Approximate values: calculated results with some random noise added.

Checked the approximate DFT (r2SCAN) relative solute energy in bulk Si0.5Ge0.5 (solute in bulk Si taken as zero) for tin substituted for germanium or silicon at the interface of Si0.5Ge0.5 grown on Si(110) (1.19×10¹⁴ per cm²) (remark: the alloy is an ordered stand-in) and got 0.03 eV.
Density functional theory with approximate hybrid DFT (HSE06) puts the relative solute energy in bulk Si0.5Ge0.5 (solute in bulk Si taken as zero) for Cl as an interstitial at the interface of Si0.5Ge0.5 on Si(111) (1.95×10¹⁴ per cm²) (remark: the alloy is an ordered stand-in) at -0.2 eV.
Approximate DFT (r2SCAN) partitioning energy (bulk In0.25Ga0.75As minus bulk GaAs) for interfacial As-site Se in the In0.25Ga0.75As/GaAs(001) heterostructure (1.56×10¹⁴ per cm²): about -0.1 eV.
For the relative solute energy in bulk Si0.5Ge0.5 (solute in bulk Si taken as zero) for beryllium substituted for germanium or silicon at the interface of Si0.5Ge0.5 grown on Si(001) (1.69×10¹⁴ per cm²) (remark: the alloy is an ordered stand-in), the approximate hybrid DFT (HSE06) value is about -0.71 eV.
